README: all listed values are machine-learned estimates of what the stated method would give and should not be cited as calculations or measurements. Some random noise has been added.

ML-predicted HSE06 predicts the pair binding energy (neutral charge states, negative if unbound) for substitutional Zn on the Si site next to the Sr-on-Si substitution in SiGe to be 1.1 eV.
The binding energy (separated minus paired, all defects neutral) that ML-predicted HSE06 assigns to the first-neighbour pair formed by Ni on the Si sublattice and the F interstitial in silicon is 1.52 eV.
Within the ML-predicted HSE06 approximation, the defect-pair binding energy for the nearest-neighbour configuration of Ru at an interstitial site and a single F interstitial in SiGe (remark: all defects neutral) takes the value 0.8 eV.
The value we adopt for the ML-predicted HSE06 defect binding energy (pair and separate parts all uncharged, positive means bound) of substitutional Cl on the Si site paired with a substitutional Ag atom at nearest-neighbour distance in silicon is 2.6 eV.
Within the ML-predicted HSE06 approximation, the full dissociation energy (cost of separating the cluster into a vacancy and individual dopants, all neutral) for the CBeV complex in Si (Fd-3m) takes the value about 2.3 eV.
System: Ge (Fd-3m) containing Ru at an interstitial site attached to a monovacancy with one Sb substituted in its first shell; functional: ML-predicted HSE06; sequential binding energy (energy with which the preformed neutral cluster holds one further neutral interstitial): 3.8 eV.
Using ML-predicted HSE06, we find that the pairwise binding energy for SiGe, ordered as zinc blende (the real alloy is random) with the Zn-on-Ge substitution sitting right next to the Au_i defect (remark: all defects neutral) is 1.4 eV.
ML-predicted HSE06 | one vanadium atom in an interstitial position trapped by a vacancy decorated with two S on adjacent substitutional sites in Si | sequential binding energy (energy with which the preformed neutral cluster holds one further neutral interstitial) | about 1.75 eV
ML-predicted HSE06 puts the binding energy (drop in energy from two distant neutral defects to one neutral pair) for a single Co atom replacing Ge adjacent to one Br atom in place of a host Ge atom in germanium at 1.3 eV.
Result for B occupying one Ge site and a single Pd atom replacing Ge on neighbouring sites in SiGe, ML-predicted HSE06 level, pair binding energy (energy of the isolated neutral defects minus that of the neutral pair): 0.2 eV.
The predicted pairing energy (isolated neutral defects minus neutral pair, positive if bound) for a defect pair in SiGe, ordered as zinc blende (the real alloy is random) with In substituting for Ge next to Ni at an interstitial site, using ML-predicted HSE06, is 0.8 eV.
The ML-predicted HSE06 data give the total binding energy (fully separated minus clustered, neutral charge states throughout) for the vacancy-dopant cluster Mg3TeV in Ge as 5.5 eV.
The predicted neutral binding energy (referenced to the two isolated neutral defects, positive if pairing is favoured) for Cr occupying one Si site paired with an extra Ta atom between lattice sites at nearest-neighbour distance in Si (Fd-3m), using ML-predicted HSE06, is 2.57 eV.
Question: For the nearest-neighbour configuration of a single Al interstitial and interstitial Hf in silicon, what is the pair binding strength (energy by which the neutral pair lies below its separate neutral constituents) in ML-predicted HSE06? Answer: 0.8 eV.
Note on the vacancy-dopant cluster P3V in Si after capturing Nb at an interstitial site: trapping energy (energy released when the neutral cluster binds one more neutral interstitial) with ML-predicted HSE06 is 2.33 eV.
Estimated interstitial detachment energy (cost of moving the added interstitial far from the cluster, all species neutral) for one W atom in an interstitial position attached to a vacancy decorated with two Mg on adjacent substitutional sites in Si (Fd-3m) (ML-predicted HSE06): 2.98 eV.
